ML-r2SCAN shifted to the HSE06 gap gives BeB2N2 in P3m1 a refractive index at 589 nm (along c) of 2.3.
ML-r²SCAN gives Hg4SeS3 in P3221 a vibrational free energy (200 K) of -16 meV/atom.
ML-r2SCAN+rVV10 predicts that CaNdHoAl3 in Cm has a states at Fermi level of 0.56 per eV per atom.
ML-r²SCAN gives Ca2MgPd3Ge4 in P-4m2 a Young's modulus of 71 GPa.
ML-r2SCAN shifted to the HSE06 gap gives KCu2ZrS4 in Ama2 an estimated onset above band gap of 0.11 eV.
ML-r2SCAN+rVV10 predicts that C3H5CaCuN3Si in P21/c has a mean sound speed of 2.7 km/s.
ML-r²SCAN predicts that CaThPd2Pt2 in P-3m1 has a resistivity times mean free path along worst axis of 25 ×10⁻¹⁶ Ω m².
ML-r2SCAN+U+rVV10 and r2SCAN+U gives TlMo3Br3Cl4 in P-31c a highest polar longitudinal frequency of 338 cm-1.
ML-r2SCAN+rVV10 predicts that BaSi2As2 in P42mc has a hole mass (along c) of 0.28 m_e.
ML-r²SCAN gives Cr3PtBi2 in Fmm2 a resistivity times mean free path along best axis of 19 ×10⁻¹⁶ Ω m².
ML-r²SCAN gives YOs2Ge2B in P4/mmm a universal anisotropy index of 0.7.
ML-r²SCAN gives BaSrPaO4 in F-43m a largest longitudinal e of 0.5 C/m².
ML-r2SCAN+rVV10 shifted to the HSE06 gap predicts that Zr4O5N2 in Cm has a refractive index at 589 nm of 2.4.
ML-r²SCAN predicts that Cs2SnTe3O12 in R-3m has a formation energy with spin-orbit coupling of -1.4 eV/atom.
ML-r2SCAN+rVV10 predicts that AuI3 in P-1 has a Debye temperature of the mean phonon frequency of 160 K.
ML-r²SCAN gives V4Co2Ag9Pt9 in I4/mmm a mean interband ε2 from 800 to 2500 nm of 59.